Machine-learning estimates, not calculations

crystal; symmetry; system; functional; remark; result
silicon; -; pair made of substitutional Pd and substitutional Sb; estimated HSE06 hybrid DFT; shallow levels aren't counted; acceptor level (0/-) above Ev 1.01 eV
4H-silicon carbide; P63mc, No. 186; pair made of a Cl-for-Si substitution and a Sc-for-Si substitution; ML-estimated HSE06 hybrid DFT; shallow levels aren't counted; double donor level (2+/+) above Ev 1.23 eV